AlAs0.5Sb0.5/GaAs on InP(001) | ML-HSE06+SOC (remark: this method failed a lab check) | electron barrier from the first layer into the second -0.64 eV
junction between Al0.125Ga0.875As and In0.8125Ga0.1875P, strained to GaAs (001) | ML-HSE06+SOC (remark: this method failed a lab check) | electron barrier from the first layer into the second -0.17 eV
junction between In0.625Al0.0625Ga0.3125As and In0.3125Al0.6875As0.625Sb0.375, strained to InAs (001) | ML-HSE06+SOC (remark: this method failed a lab check) | electron barrier from the first layer into the second 0.91 eV
InP0.625Sb0.375/GaP0.3125Sb0.6875 on InP(001) | ML-HSE06+SOC (remark: this method failed a lab check) | electron barrier from the first layer into the second 0.43 eV
junction between Si0.59375Ge0.40625 and Si0.8125Ge0.1875, strained to Si0.21875Ge0.78125 (110) | ML-HSE06+SOC (remark: this method failed a lab check) | electron barrier from the first layer into the second -0.15 eV
junction between InAs and Al0.6875Ga0.3125Sb, strained to InP (110) | ML-HSE06+SOC (remark: this method failed a lab check) | electron barrier from the first layer into the second 0.86 eV
junction between In0.4375Ga0.5625P and AlP, strained to GaP (001) | ML-HSE06+SOC (remark: this method failed a lab check) | electron barrier from the first layer into the second -0.46 eV
junction between ZnSe and GaP, strained to GaP0.0625Sb0.9375 (001) | ML-HSE06+SOC (remark: this method failed a lab check) | electron barrier from the first layer into the second -0.28 eV
junction between In0.875Ga0.125As0.4375P0.5625 and Al0.4375Ga0.5625As0.5Sb0.5, strained to GaAs (001) | ML-HSE06+SOC (remark: this method failed a lab check) | electron barrier from the first layer into the second 0.64 eV
junction between In0.25Ga0.75As and AlAs, strained to InP (001) | ML-HSE06+SOC (remark: this method failed a lab check) | electron barrier from the first layer into the second 0.55 eV
Hg0.6875Mg0.3125Te/Hg0.4375Cd0.5625Te on CdTe(110) | ML-HSE06+SOC (remark: this method failed a lab check) | electron barrier from the first layer into the second 0.03 eV
junction between InP and In0.1875Al0.8125As0.625Sb0.375, strained to InP (001) | ML-HSE06+SOC (remark: this method failed a lab check) | electron barrier from the first layer into the second 0.68 eV
junction between In0.3125Ga0.6875As0.3125Sb0.6875 and Al0.1875Ga0.8125As, strained to InAs (110) | ML-HSE06+SOC (remark: this method failed a lab check) | electron barrier from the first layer into the second -0.39 eV
junction between GaAs0.8125P0.1875 and GaAs0.625P0.375, strained to GaAs (001) | ML-HSE06+SOC (remark: this method failed a lab check) | electron barrier from the first layer into the second 0.11 eV
In0.125Al0.875P/Zn0.0625Mg0.9375S on AlP(001) | ML-HSE06+SOC (remark: this method failed a lab check) | electron barrier from the first layer into the second 0.44 eV
junction between Al0.5Ga0.5As0.5P0.5 and Ge0.9375Sn0.0625, strained to Si0.25Ge0.75 (110) | ML-HSE06+SOC (remark: this method failed a lab check) | electron barrier from the first layer into the second -0.27 eV